* RaNb2O6 (101) (space group P2_1/c, No. 14): ML-RPBE adsorption energy of CO by RPBE -0.27 eV
* Y2Co2Ag (001) (space group Cmmm, No. 65): ML-DFT-r2SCAN adsorption energy of H by r2SCAN -0.88 eV
* Ca2CuAl (space group Amm2), (001) surface: ML-DFT-r2SCAN adsorption energy of C by r2SCAN 2.39 eV
* AuPd3Y4 (011) (space group Pm, No. 6): an ML model of the study of adsorption in HSE06+D4 (starting from r2SCAN's structures) adsorption energy of H by HSE06+D4 -0.85 eV
* SrCa3O4 (10-11) (space group P-62c, No. 190): ML-RPBE adsorption energy of CO by RPBE -0.80 eV
* LaFe2Si2Pd6Pt3 (103) (space group I4/mmm, No. 139): ML-RPBE adsorption energy of H by RPBE -0.44 eV
* scandium(III) selenide (0001) (space group P-3m1, No. 164): ML-RPBE adsorption energy of C by RPBE 4.70 eV
* YGa2As2 (space group I4/mmm), (001) surface: ML-RPBE adsorption energy of H by RPBE 0.01 eV